All values below are estimates from a machine-learned model of what the named method would give, not calculations or measurements. Some random noise has been added.

For the Si-on-C substitution and interstitial Au in adjacent positions in the C (Fd-3m) lattice, the estimated HSE06 pair binding strength (energy by which the neutral pair lies below its separate neutral constituents) is -0.1 eV.
For the Na adatom immediately neighbouring a single Ag atom replacing Te in monolayer MoTe2, estimated HSE06 gives the pairing energy (isolated neutral defects minus neutral pair, positive if bound) as 1.33 eV.
In estimated HSE06, the neutral-pair binding energy (positive when the pair is more stable than its separate neutral parts) associated with a pair of adjacent defects in ZrO2 comprising Te at a site normally held by O and Sr at a site normally held by Zr is 2.1 eV.
The short answer is that the estimated HSE06 pair binding energy for the 1NN complex of Li at a site normally held by Si with one Cr atom in an interstitial position in 3C-SiC (remark: all defects neutral) is about 4.99 eV.
